These calculated values have been blurred a little, so none is exact

With approximate HSE06, we obtain for a Ge atom occupying an Al site paired with La replacing an Al atom in α-Al2O3 (remark: some electrons of Ge_Al–La_Al(-3) may be the host's own) a ε(-1/-3) referenced to the valence band edge of 7.82 eV.

Calculations on N occupying one S site with a vacant S site as its nearest neighbour in bulk 2H-WS2 with approximate HSE06 (remark: N_S–v_S(-2) has its parts in two layers) yield a transition level above valence band (-1/-2) of 1.01 eV.

With approximate HSE06, we obtain for Si occupying one Ge site in the first coordination shell of an interstitial F atom in α-Ge a transition level for +1/-1 relative to the VBM of -0.17 eV.

With approximate HSE06, we obtain for N on O's site next to interstitial H in β-Ga2O3 a ε(+3/+2) − E_V of 0.33 eV.

Calculations on the 1NN complex of substitutional Zr on the Y site with the Zr-on-Y substitution in bixbyite Y2O3 with approximate HSE06 yield a position of the 0/-1 level above the VBM of 5.05 eV.

Calculations on Mg on the Si sublattice and substitutional O on the C site on neighbouring sites in 4H-SiC in P63mc with approximate HSE06 (remark: at or just beyond a band edge in HSE06) yield a transition level for +2/+1 relative to the VBM of -0.47 eV.

With approximate HSE06, we obtain for Be at a site normally held by C as a nearest neighbour of an extra H atom between lattice sites in diamond (remark: at or just beyond a band edge in HSE06) a transition level above valence band (+1/0) of -0.03 eV.

With approximate HSE06, we obtain for C on Ga's site next to interstitial F in wurtzite GaN in P63mc (remark: C_Ga–F_i(+2) can rearrange into a lower defect; C_Ga–F_i can rearrange into a lower defect) a transition level above valence band (+2/+1) of 0.45 eV.

With approximate HSE06, we obtain for a complex of Be substituting for Al and a vacancy on the N site in wurtzite AlN (remark: at or just beyond a band edge in HSE06) a location of ε(-1/-2) above the valence band edge of 5.47 eV.

With approximate HSE06, we obtain for substitutional Si on the Ge site adjacent to N occupying one O site in tetragonal GeO2 (remark: N_O–Si_Ge(+5) may not be converged; N_O–Si_Ge(+4) has rearranged away from the named sites) an energy of the +5/+4 transition above the valence band top of 0.04 eV.

Calculations on N on O's site in polar orthorhombic HfO2 in Pca21 with approximate HSE06 yield a transition level above valence band (+1/0) of 1.7 eV.

With approximate HSE06, we obtain for a V_Zr vacancy in HfZrO4 in Pc (an ordered alloy) (remark: v_Zr(0) can rearrange into a lower defect; the host may rearrange around v_Zr(0); the host may rearrange around v_Zr(-1); v_Zr can rearrange into a lower defect) a thermodynamic charge transition level (0/-1) from the valence band of 1.35 eV.

With approximate HSE06, we obtain for P substituting for Si paired with a missing O atom in zircon, ZrSiO4 a +3/+1 level, VBM-referenced of 2.28 eV.

With approximate HSE06, we obtain for the Ga-on-Sn substitution and the N_O substitutional defect on neighbouring sites in rutile SnO2 (remark: Ga_Sn–N_O(+4) may not be converged; Ga_Sn–N_O(+3) has rearranged away from the named sites) a +4/+3 thermodynamic level (from VBM) of 0.77 eV.

With approximate HSE06, we obtain for a complex of F replacing an O atom and Hf replacing a La atom in hexagonal La2O3 a -1/-2 charge-state transition energy above the VBM of 5.83 eV.

Calculations on B on Be's site in wurtzite BeO with approximate HSE06 (remark: B_Be(-4) can rearrange into a lower defect; B_Be(-4) may not be converged) yield a ε(-3/-4) − E_V of 8.87 eV.